{"compound": "Pd6Pt2Si", "space_group": "P-1", "method": "ML-r²SCAN", "C_abs/V of a small sphere in water (400–700 nm) [μm²/μm³]": 17}
{"compound": "Y4TiCu5", "space_group": "P4/mmm, #123", "method": "ML-r²SCAN", "C_abs/V of a small sphere in water (400–700 nm) [μm²/μm³]": 27}
{"compound": "ZrNiRuAl", "space_group": "F-43m, #216", "method": "ML-r²SCAN", "C_abs/V of a small sphere in water (400–700 nm) [μm²/μm³]": 11}
{"compound": "Ag4As3Se8", "space_group": "R-3m", "method": "ML-r2SCAN+rVV10", "C_abs/V of a small sphere in water (400–700 nm) [μm²/μm³]": 8.4}
{"compound": "SrPd2", "space_group": "P6/mmm, #191", "method": "ML-r²SCAN", "C_abs/V of a small sphere in water (400–700 nm) [μm²/μm³]": 16}
{"compound": "La2GeS", "space_group": "Pmmn, #59", "method": "ML-r2SCAN+rVV10", "C_abs/V of a small sphere in water (400–700 nm) [μm²/μm³]": 16}
{"compound": "ReMn2", "space_group": "P63/mmc, #194", "method": "ML-r²SCAN", "C_abs/V of a small sphere in water (400–700 nm) [μm²/μm³]": 8.9}
{"compound": "Sn2Pd5As2", "space_group": "P4/mmm, #123", "method": "ML-r²SCAN", "C_abs/V of a small sphere in water (400–700 nm) [μm²/μm³]": 18}
{"compound": "Au2Tc5", "space_group": "C2/c, #15", "method": "ML-r²SCAN", "C_abs/V of a small sphere in water (400–700 nm) [μm²/μm³]": 7.7}
{"compound": "In2MgSn2", "space_group": "P4/mbm, #127", "method": "ML-r²SCAN", "C_abs/V of a small sphere in water (400–700 nm) [μm²/μm³]": 6.2}
{"compound": "Pd2AuZn3", "space_group": "P4/mmm, #123", "method": "ML-r²SCAN", "C_abs/V of a small sphere in water (400–700 nm) [μm²/μm³]": 31}
{"compound": "Cu3InSe4", "space_group": "I-42m, #121", "method": "ML-r²SCAN", "C_abs/V of a small sphere in water (400–700 nm) [μm²/μm³]": 8.8}
{"compound": "Y4Ag3Zr", "space_group": "Pmm2, #25", "method": "ML-r²SCAN", "C_abs/V of a small sphere in water (400–700 nm) [μm²/μm³]": 26}
{"compound": "RhPdPtAl", "space_group": "F-43m, #216", "method": "ML-r²SCAN", "C_abs/V of a small sphere in water (400–700 nm) [μm²/μm³]": 16}
{"compound": "Ag2ZrAl", "space_group": "Cmmm, #65", "method": "ML-r²SCAN", "C_abs/V of a small sphere in water (400–700 nm) [μm²/μm³]": 18}
{"compound": "Y2Ru2Zn2N", "space_group": "C2/m", "method": "ML-r²SCAN", "C_abs/V of a small sphere in water (400–700 nm) [μm²/μm³]": 16}
{"compound": "HgSe2", "space_group": "C2/m, #12", "method": "ML-r2SCAN+rVV10", "C_abs/V of a small sphere in water (400–700 nm) [μm²/μm³]": 10}
{"compound": "V12PdSn3", "space_group": "Pmmm, #47", "method": "ML-r²SCAN", "C_abs/V of a small sphere in water (400–700 nm) [μm²/μm³]": 12}
{"compound": "ZrZnGa", "space_group": "P-6m2, #187", "method": "ML-r²SCAN", "C_abs/V of a small sphere in water (400–700 nm) [μm²/μm³]": 12}
{"compound": "Mg8PtRh2", "space_group": "C2/m, #12", "method": "ML-r²SCAN", "C_abs/V of a small sphere in water (400–700 nm) [μm²/μm³]": 20}
{"compound": "CaInRu", "space_group": "Fm-3m, #225", "method": "ML-r²SCAN", "C_abs/V of a small sphere in water (400–700 nm) [μm²/μm³]": 23}
{"compound": "Mn2Al8In7WAu7", "space_group": "P-62m, #189", "method": "ML-r²SCAN", "C_abs/V of a small sphere in water (400–700 nm) [μm²/μm³]": 12}
{"compound": "ZrIr5Al2", "space_group": "I4/mmm", "method": "ML-r²SCAN", "C_abs/V of a small sphere in water (400–700 nm) [μm²/μm³]": 8.9}
{"compound": "Ag3CuPt", "space_group": "C2/c", "method": "ML-r²SCAN", "C_abs/V of a small sphere in water (400–700 nm) [μm²/μm³]": 24}